crystal  symmetry  case  method  remark  result
monoclinic AgZnGaTe₃  No. 9  -  ML-r2SCANh  -  ε_inf 8.5
hexagonal ordered Ba₀.₂₅Ca₀.₇₅Se  No. 194  absolute temperature 300 K  ML-r2SCAN+rVV10  -  κL (isotopically pure) 5.0 W/m-K
tetragonal Cs₂CoF₄ (112) surface  No. 139  -  ML-r2SCAN  -  ionization potential 3.66 eV
GaBiP2O7  P1  -  ML-HSE06, on the structure from r2SCAN  -  electronic contribution to the relative permittivity at the HSE06 level 3.37
orthorhombic ordered Sr₀.₇₅Ca₂.₂₅TiHN₃ (001) surface  No. 64  -  ML-r2SCAN  -  ionization potential 3.35 eV
non-crystalline P₀.₄₄Sn₀.₂₁Nb₀.₁₉Si₀.₁₆O₂.₃₁₅  -  -  ML-r2SCAN+rVV10  a learned potential made the glass  density ρ 3.55 g/cm^3
amorphous Zn42Al40Ge18 oxide  -  -  ML-r2SCAN+rVV10  a learned potential made the glass  density ρ 4.30 g/cm^3
Zn₀.₆Ti₀.₄O₁.₄ in contact with Ga₂AsP  -  -  ML-r2SCAN with hybrid band edges  a learned potential made the glass; this method failed a lab check  ΔEc (Zn₀.₆Ti₀.₄O₁.₄ relative to Ga₂AsP) 0.65 eV
BaHf0.5Ti0.5O3/SrSn0.5Ti0.5O3 on BaSnO3(001)  -  -  an ML model of a dielectric-dependent hybrid with spin–orbit coupling  this method failed a lab check  ΔEc (SrSn₀.₅Ti₀.₅O₃ relative to BaHf₀.₅Ti₀.₅O₃) 0.48 eV
MoTeSe  Pnma  temperature: 300  ML-r2SCAN+rVV10  -  average LTC at 300 K excluding isotope scattering, from r2SCAN Boltzmann transport calculations 17.5 W/m-K
orthorhombic Sr₃AcY₂Al₉O₂₁ (131) surface  No. 35  from the bulk band edges  ML-HSE06  -  ionization potential 7.36 eV
rhombohedral Mg₂OsCu₃ (101̄4) surface  No. 166  -  ML-r2SCAN  -  specific surface energy 1.65 J/m^2